Machine-learning estimates for known or invented materials (not simulated directly).

Calculations on InP/MgS, strained to InP (110) with ML-HSE06+SOC (remark: this method failed a lab check) yield a hole barrier from the first layer into the second of 1.85 eV.
With ML-r2SCAN, we obtain for Cs6VF12 (R-3) a bulk modulus of 20.9 GPa.
With ML-r2SCAN+rVV10, we obtain for glassy Hf0.54Y0.27Zr0.19O1.865 (remark: a learned potential made the glass) a formation energy of -3.77 eV/atom.
With ML-r2SCAN, we obtain for Zr2CdV (No. 194) an energy of formation of -0.05 eV per atom.
Calculations on LaFeZr2N4(011) surface (No. 63) with an ML model of the study of adsorption in HSE06 (starting from r2SCAN's structures) yield an adsorption energy of H by HSE06 of -0.95 eV.
With ML-r2SCAN, we obtain for the (103) surface of YCu6Pt6 (Immm) a surface energy of 1.73 J/m².
Calculations on F_{O} in Lu4Hf3O12 (No. 2) (in the growth that favours it most) with ML-r2SCAN with HSE06 band edges (remark: further charges may be stable) yield a formation energy with Fermi level in mid gap of -1.04 eV.
With ML-r2SCAN, we obtain for Be3CrN4 (No. 31) (at 300 K) an isotopically pure lattice thermal conductivity of 54 W/(m K).